Estimates only: a machine-learned model predicted what each named method would give, and no value below is a calculation or measurement. Some random noise has been added.

Based on ML-estimated r2SCAN+rVV10, the relaxed work of separation for a layer of Pt(001) on a substrate of Re-ended ReB2(0001) (rhenium diboride structure) with Ti at a coverage of 0.55 ML sandwiched between them (remark: this method has passed no lab check, and failed one on pairs that react) is estimated at about 5.2 J/m2.
ML-estimated HSE06 predicts the pairwise binding energy for SiGe, ordered as zinc blende (the real alloy is random) with the Na-on-Ge substitution sitting right next to an interstitial C atom (remark: all defects neutral) to be about 3.58 eV.
As for a defect pair in SiGe (F-43m) with Al on the Ge sublattice next to one Sr atom in place of a host Si atom, the defect binding energy (pair and separate parts all uncharged, positive means bound) with ML-estimated HSE06 comes out at 1.5 eV.
According to ML-estimated HSE06, the interstitial detachment energy (cost of moving the added interstitial far from the cluster, all species neutral) for a dopant-vacancy complex of composition Sb4V in Ge with one Hf atom in an interstitial position attached equals about 1.0 eV.
The value we adopt for the ML-estimated r2SCAN work of separation (relaxed, with the impurity staying on whichever surface gives the lower energy) of an interface holding 11.0 atoms/nm² of H between Cd(0001) and MnP-type NiGe(111) (remark: not checked against measurements) is about 0.4 J/m2.
Estimated binding energy (drop in energy from two distant neutral defects to one neutral pair) for a pair of adjacent defects in bulk hexagonal BN comprising an extra Au atom between lattice sites and an empty N lattice site (ML-estimated HSE06): 5.12 eV.
We report the ML-estimated r2SCAN interface segregation energy for Se occupying one Si site at an interface site in the Sc2Pt/Si(001) stack (remark: an idealized interface) as -3.1 eV.
For reference, the ML-estimated r2SCAN separation energy per unit area (after relaxation, impurity kept on the side that minimizes the energy) for a film of Al3Sc(111) on 4H-type SiC(11-20) with a sheet density of 5.6e14 B atoms per cm² at the interface (remark: not checked against measurements) is 2.4 J/m2.
For an overlayer of Au(111) on C49-type TiSi2(010) with S at 0.67 monolayer coverage at the buried interface (remark: this method has passed no lab check, and failed one on pairs that react), the ML-estimated r2SCAN+rVV10 interfacial work of separation is about 0.6 J/m2.
With the ML-estimated HSE06 functional, the interstitial binding energy (relative to the existing neutral cluster and a distant neutral interstitial, positive if bound) for Ge (Fd-3m) containing an extra Al atom between lattice sites attached to a dopant-vacancy complex of composition Ga2V works out to 4.86 eV.
The segregation energy (energy change on moving the dopant from inside the semiconductor to its most stable interface site) that ML-estimated r2SCAN assigns to an interstitial Au atom at the plane of contact between amorphous La2O3 and Ge(001) (remark: an idealized interface; a learned potential made the glass) is about -2.20 eV.
The value we adopt for the ML-estimated r2SCAN segregation energy (dopant energy at the best interface site minus that inside the semiconductor) of an interstitial Pt atom where YZn meets SiGe(001) (remark: an idealized interface) is -2.52 eV.
We consider a dopant-vacancy complex of composition Sb2Si2V in Ge (Fd-3m), for which the ML-estimated HSE06 total association energy (energy released when the vacancy and all dopants come together, all species neutral) is 2.4 eV.
Property: binding energy (drop in energy from two distant neutral defects to one neutral pair); system: the Au_B substitutional defect immediately neighbouring a single F atom replacing As in zinc-blende BAs; ML-estimated HSE06 value: 2.92 eV.
In the ML-estimated r2SCAN description of substitutional N at the Hf5Si3 (Mn5Si3 type)/SiGe(110) interface (remark: an idealized interface), the segregation energy (minimum dopant energy over interface sites minus its energy within the semiconductor) is about -4.2 eV.
